Estimates, from a fitted model

compound | ML-estimated bulk modulus B [GPa]
RbAg3Rh6S11: 90
YbSc2O4: 170
Tb2Al6Ge4Pd: 80
ZnFe2Se4 (Fd-3m): 64
Ca3Eu2Ti2SiO8: 120
Cu6In5: 90
S2GeCr3: 90
Pb0.25Si0.75Se0.92: 32
K4PbBr6: 13
Sr2ZnPN: 61
ZnCrO2: 140
SrTb2Se4: 58
Sm2Pb2S2O5: 80
Mg0.92Sn0.08: 37
ScB2N2: 180
Mg0.92Sc0.08: 39